None of the values below was calculated or measured; each is a machine-learned estimate of what the named method would yield. Some random noise has been added.

As for the Ta(110)-on-HfO2(110) (polar orthorhombic hafnia structure) interface carrying a sheet density of 6.8e14 Cl atoms per cm² (remark: not checked against measurements), the relaxed work of separation with ML-estimated r2SCAN comes out at about 0.7 J/m².
The ML-estimated r2SCAN+rVV10 data give the relaxed separation work for Cr(110) bonded to N-ended TaN(11-21) (ε-TaN structure) with Mn at 0.58 monolayer coverage in between (remark: this method has passed no lab check, and failed one on pairs that react) as 4.2 J/m2.
Method: ML-estimated r2SCAN; property: separation energy per unit area (after relaxation, impurity kept on the side that minimizes the energy); structure: a layer of Rh(001) on a substrate of lithium niobate-type LiNbO3(11-20) with F at 6.1 atoms per nm² sandwiched between them (remark: not checked against measurements); value: 1.6 J/m2.
Estimated relaxed work of adhesion for the Na(110)/Si-ended FeSi-type CoSi(111) interface with a sheet density of 1.1e15 C atoms per cm² (remark: not checked against measurements) (ML-estimated r2SCAN): 1.0 J/m2.
[ML-estimated r2SCAN+rVV10] The work of adhesion (energy per area to part the interface into relaxed surfaces, leaving the impurity where the energy is lower) for the Ni(111)/N-ended Ta2N(-12-11) (ε-Fe2N structure) stack with 2.0e14 atoms/cm² of Cr between the layers (remark: this method has passed no lab check, and failed one on pairs that react) is 3.6 J/m².
For Ag(111) in contact with B-ended W2B(001) (CuAl2 structure) across an interface containing Mg at 9.7 atoms per nm² (remark: not checked against measurements), ML-estimated r2SCAN gives the interfacial work of separation as 2.1 J/m2.
ML-estimated r2SCAN+rVV10 | Nb(110) deposited over an amount of C equivalent to 0.25 ML on TiO2-ended BaTiO3(001) (cubic perovskite structure) (remark: this method failed a lab check: a work of adhesion's change between two substrates) | relaxed film-substrate work of separation | 3.0 J/m²
The value we adopt for the ML-estimated r2SCAN relaxed adhesion energy (work per area to split the interface, minimized over which surface keeps the impurity) of TiN(001) bonded to polar orthorhombic hafnia-type ZrO2(210) with an amount of O equivalent to 0.38 ML in between (remark: not checked against measurements) is about 0.91 J/m².
Evaluating the relaxed film-substrate work of separation for the Au(001)/aluminium diboride-type ScB2(10-11) junction incorporating 3/4 ML of O (remark: not checked against measurements) with ML-estimated r2SCAN gives about 0.4 J/m².
At the ML-estimated r2SCAN+rVV10 level, the relaxed separation energy per unit area for TiN(001) bonded to anti-CdI2-type Ta2C(01-12) with B impurities at 1.3e15 cm⁻² in between (remark: this method has passed no lab check, and failed one on pairs that react) is 2.6 J/m2.
ML-estimated r2SCAN | Ni(111) in contact with delafossite-type PtCoO2(01-12) across an interface containing a sheet density of 2.9e14 S atoms per cm² (remark: not checked against measurements) | work of separation (relaxed separated slabs minus the joined interface, per unit area, with the impurity on its preferred side) | about 1.25 J/m²
[ML-estimated r2SCAN] The separation energy per unit area (after relaxation, impurity kept on the side that minimizes the energy) for the Pt(001)/rutile-type RuO2(110) interface with Cl at 0.85 monolayer coverage (remark: not checked against measurements) is about 0.9 J/m2.
If you need the work of separation (relaxed, with the impurity staying on whichever surface gives the lower energy) for ζ-Fe2N-type Mo2C(111) covered first with C impurities at 4.8e14 cm⁻² and then with Pb(001) (remark: not checked against measurements), ML-estimated r2SCAN gives about 1.1 J/m2.
If ML-estimated r2SCAN is used for Rh(001) bonded to rhombohedral trifluoride-type AlF3(10-10) with 3.3e14 atoms/cm² of O in between (remark: not checked against measurements), the resulting interfacial work of separation (both surfaces relaxed, impurity retained by the one that binds it more strongly) is 0.0 J/m².
The predicted relaxed separation energy per unit area for Ce(001) deposited over 11.5 atoms of N per square nanometre on Zr-ended ZrB2(0001) (aluminium diboride structure) (remark: not checked against measurements), using ML-estimated r2SCAN, is about 3.99 J/m².
The value we adopt for the ML-estimated r2SCAN+rVV10 relaxed separation energy per unit area of the Nb(110)/A-type sesquioxide-type La2O3(0001) stack with 3.2 H atoms per square nanometre between the layers (remark: this method failed a lab check: a work of adhesion's change between two substrates) is 1.3 J/m2.
Applied to rhombohedral perovskite-type LaAlO3(10-14) covered first with Mg impurities at 6.6e14 cm⁻² and then with Rh(111) (remark: not checked against measurements), ML-estimated r2SCAN gives the relaxed interfacial work of separation as 0.79 J/m².
